# Neural-network predictions for known or invented materials

Formula	Symmetry	Theory	Remark	Result
C4H10I3NZr	P-1	ML-r2SCAN+rVV10	-	formation energy -0.38 eV/atom
tetragonal CdAlSiAs3	I-42d, No. 122	ML-hybrid DFT (HSE06)	-	formation energy -0.31 eV/atom
BaxSr1−xHfO3 (x = 0.5)/CaxPb1−xZrO3 (x = 0.5) interface (substrate: SrTiO3(001))	-	an ML model of a dielectric-dependent hybrid with spin–orbit coupling	this method failed a lab check	hole barrier from Ba0.5Sr0.5HfO3 into Ca0.5Pb0.5ZrO3 -1.58 eV
Fm-3m YP(100) on P42/mnm SnO2(100)	-	ML-r2SCAN+rVV10 with HSE06 band edges	this method failed a lab check	Schottky barrier Φ_n -0.36 eV
Al0.8Sn0.2O1.6–Si3Ge interface	-	ML-r2SCAN with hybrid band edges	a learned potential made the glass; this method failed a lab check	electron barrier height 0.57 eV
ZrRu/α-Ga2O3 (11-20) contact	-	ML-DFT (r2SCAN)	-	interface energy -2.79 J/m^2
GaAs/GaAs0.3125P0.6875 on InAs(001)	-	ML-HSE06 with spin–orbit coupling	this method failed a lab check	hole barrier from GaAs into GaAs0.3125P0.6875 0.11 eV
BiIrSe	P213	ML-hybrid DFT (HSE06)	-	estimated energy gap 1.16 eV